Estimates, from a fitted model

# ML-estimated band gap energy [eV]; ML-estimated mean atomic volume [Å³/atom]; ML-estimated bulk modulus [GPa]; ML-estimated thermal conductivity λ [W m⁻¹ K⁻¹]; ML-estimated Young's modulus [GPa]
In₄GeSe₇ | 1.70 27.2 32.6 0.92 40.3
Te₂B₂Se | 1.82 23.8 24.2 5.9 38.6
Rb₂Gd₂Sb₂Se₉ | 1.37 29.7 25.4 0.70 32.4
KSbTe2 | 0.50 35.5 24.1 0.80 33.5
Cu₁.₆₁Al₀.₉Se₁.₃₉ | 2.13 18.54 65 3.75 71
Sr0.98Ba0.02HfS3 | 2.30 22.8 77 1.47 95
Ba0.75Sr2.25LaIrO6 | 2.20 15.61 110 1.20 118
Rb₃Sb₉(MoO₈)₄ | 3.08 14.95 61 2.04 95
Pr₀.₇La₀.₃In₃S₆ | 1.27 22.5 68 0.86 72
Sn₀.₄₄Si₀.₅₆ | 0.76 25.5 69 24.3 100
Mg₀.₉₄Hg₀.₀₆Se | 3.58 21.1 62 2.21 87
Y4Si3O4 | 0.85 17.22 107 6.1 158
Cd3P1.62As0.38 | 0.41 23.5 64 1.91 64
Mg₂Se₀.₂S₀.₈Te | 3.34 27.5 49.4 2.76 42.2
Al₀.₈₂₆Tl₀.₀₁₇In₀.₁₅₃Ga₀.₀₀₄N | 4.23 11.26 184 12.0 266
KSbP₂Se₀.₆S₅.₄ | 2.65 25.0 19.5 0.88 25.4